| formula | space group | case | method | remark | result |
|---|---|---|---|---|---|
| rhombohedral MgTaReO$_7$ | #148 | - | ML-DFT (r2SCAN) | - | modulus of rigidity (G) 26.3 GPa |
| NbAu$_2$(11$\bar{2}$0) contact to MgF$_2$(110) | - | - | ML-r²SCAN+rVV10 with HSE06 band edges | this method failed a lab check | n-type Schottky barrier 2.99 eV |
| Cd$_{0.75}$Zn$_{0.25}$Se/In$_{0.6875}$Al$_{0.3125}$As$_{0.5}$Sb$_{0.5}$ interface grown on ZnTe(001) | - | - | ML-HSE06 + spin-orbit coupling | this method failed a lab check | band offset CBM(second layer) − CBM(first layer) 0.35 eV |
| Ra4H2BrCl3F2 | Cm | - | ML-DFT (r2SCAN) | - | hole effective mass m$_h$* 7.4 m_e |
| orthorhombic Cs$_2$HfO$_3$ | #63 | - | ML-DFT (r2SCAN) | - | ε$_{elec}$ from r2SCAN 3.31 |
| MgSnN2 | Pmc21 | neutral N vacancy, N-rich | ML-DFT (r2SCAN) | - | formation enthalpy 1.82 eV |
| Rb10Ag3O4 | R-3m | - | ML-r²SCAN+rVV10 | - | ΔE$_f$ -0.74 eV per atom |
| orthorhombic Ba$_2$CaBi$_2$ | #62 | - | ML-DFT (r2SCAN) | - | modulus of rigidity (G) 11.7 GPa |
| rhombohedral Ba$_4$Ca$_2$B$_3$C$_9$O$_{15}$As$_9$ | #146 | - | ML-hybrid DFT (HSE06) | - | ε$_∞$ 3.73 |
| CdP$_2$(100)/Sr$_2$Ta$_2$O$_7$(010) interface | - | - | ML-r²SCAN+rVV10 | this method failed a lab check | work of separation 0.66 J/m^2 |
| rhombohedral Gd$_3$SbO$_6$ | #148 | - | ML-DFT (r2SCAN) | - | B$_0$ 128 GPa |
| triclinic Bi$_2$Sb$_2$Te$_3$Se$_3$ | #1 | point defect V$_\text{Se}$, at the allowed chemical potentials that minimize its formation energy | ML-r²SCAN+rVV10 with HSE06 band edges | further charges may be stable | formation energy for E$_F$ in the middle of the band gap 1.10 eV |